Estimated by a model fitted to DFT

Within ML-estimated HSE06, the Fe_i-N_i complex in silicon is found to have a binding energy for E_F pinned at the conduction band's bottom of 1.17 eV.
Within estimated HSE06, the C_N-Zn_Al complex in wurtzite AlN (space group P63mc) is found to have a binding energy associated with C_N(+4) + Zn_Al(0) → C_N–Zn_Al(+4) of 3.58 eV.
Te replacing a Se atom next to interstitial F in bulk 2H-WSe2 was studied in ML-HSE06, where its neutral complex dissociation energy equals 0 eV.
Within surrogate HSE06, a single Li interstitial and one O atom in an interstitial position on neighbouring sites in monoclinic HfO2 (space group P21/c) is found to have a binding energy (positive if they attract) (Li_i(+1) + O_i(+1) → Li_i–O_i(+2)) of -0.06 eV.
Within ML-predicted HSE06, the Ga_C-Mg_C complex in diamond is found to have a binding energy (positive if they attract) (Ga_C(+1) + Mg_C(+1) → Ga_C–Mg_C(+2)) of 4.7 eV.
Within ML-HSE06, Ga on P's site next to interstitial Cr in zinc-blende InP is found to have a binding energy in the neutral charge state of 1.63 eV.
Within ML-predicted HSE06, a Na_i interstitial beside Sn substituting for In in InGaZnO4 (space group P2/m) (an ordered alloy) is found to have a binding energy (positive if they attract) (between neutral defects) of -0.38 eV.
Within ML-estimated HSE06, Hf on Al's site next to Mo on Al's site in θ-Al2O3 (space group C2/m) is found to have a binding energy (positive if they attract) (Hf_Al(-1) + Mo_Al(-1) → Hf_Al–Mo_Al(-2)) of 0.91 eV.